compound  functional  remark  estimated optical gap E_opt from Tauc extrapolation [eV]
amorphous In–Ga–Te (18 at.% In, 5 at.% Ga and 77 at.% Te)  ML-r²SCAN with HSE06's shift  a learned potential made the glass; this method failed a lab check  0.73